* cubic SrCu₂As₂ [Fm-3m, #225]: ML-r²SCAN resistivity ρ at 300 K 35.8 μΩ·cm
* Na4PdIn3O8 [C2/m], (201) surface: ML-r²SCAN E_vac − E_VBM 4.12 eV
* Sn (100) coating on ZrSi (111): ML-r²SCAN+rVV10 (remark: this method failed a lab check) ideal work of separation 1.67 J/m²
* a-Ca₀.₆Zr₀.₄O₀.₈₅N₀.₃₇/InGaAs₂ insulator-semiconductor interface: ML-r²SCAN with hybrid band edges (remark: a learned potential made the glass; this method failed a lab check) conduction band discontinuity (Ca₀.₆Zr₀.₄O₀.₈₅N₀.₃₇ minus InGaAs₂) 2.09 eV
* Zn3(BO3)(OH)2F [P-1]: ML-r²SCAN mh* 5.8 m_e
* monoclinic ordered Rb₃AuI₀.₅Cl₁.₅ [C2/m, #12]: ML-r²SCAN+rVV10 effective mass of electrons 0.71 m_e
* amorphous Cr49Zn23Zr20Al8 oxide: ML-r²SCAN+rVV10 (remark: a learned potential made the glass) gravimetric density 4.73 g/cc
* SrMg2P2 [P-3m1], P vacancy: ML-DD-RSH-CAM (remark: further charges may be stable) (1+/0) CTL above the VBM 2.24 eV